Na(110) on TiO2(101) (rutile structure) by ML-r2SCAN+rVV10 (remark: this method failed a lab check) => interfacial cleavage energy 1.19 J m⁻²
Au (111) deposited on ZrC (110) by ML-r2SCAN+rVV10 (remark: this method failed a lab check) => interfacial cleavage energy 3.02 J m⁻²
Eu2VPO8 (space group No. 2), calculated at 300 K by ML-r²SCAN => κ_lat without phonon-isotope scattering 2.86 W/(m·K)
tricopper silicide (space group No. 65), (0 1 0) surface plane by an ML model of the study of adsorption in HSE06 (starting from r2SCAN's structures) => hybrid-DFT (HSE06) adsorption energy for *N 1.01 eV